Estimates, from a fitted model

For each compound: ML-estimated lattice constant a [nm]; ML-estimated formation enthalpy [eV per atom]
hexagonal MgNiSn [P-62c] | 0.707, -0.32
cubic CeNi$_{4}$Sb$_{12}$ [Im-3] | 0.941, -0.32
cubic Ba$_{2}$GdSbS$_{6}$ [Fm-3m] | 0.961, -1.7
tetragonal LaAl$_{3}$Pd [I4mm] | 0.4344, -0.74
tetragonal SrGa$_{2}$Au$_{2}$ [I4/mmm] | 0.4600, -0.57
hexagonal Dy$_{3}$WCl$_{3}$O$_{6}$ [P6$_{3}$/m] | 0.892, -3.1
tetragonal BaC$_{2}$As$_{2}$O [P4/mmm] | 0.750, -0.56
cubic Sc$_{3}$GaN [Pm-3m] | 0.4341, -1.2
YGa3 [P63/mmc] | 0.4454, -0.59
cubic Ti$_{0.36}$Ta$_{0.344}$Nb$_{0.086}$V$_{0.21}$C [Fm-3m] | 0.4154, -0.79
RbNa2 [P63/mmc] | 0.728, 0.01
Bi3Ca3.02Ho0.98 [I-43d] | 0.911, -1.0
hexagonal GdHoNi$_{7}$ [P6$_{3}$/mmc] | 0.5263, -0.36
hexagonal Ca$_{3}$FeN$_{3}$ [P6$_{3}$/m] | 0.762, -0.9
rhombohedral La$_{3}$Al$_{7}$Ag$_{2}$ [R-3m] | 0.5810, -0.48
cubic CoFeTeO$_{4}$ [Fd-3m] | 0.932, -1.3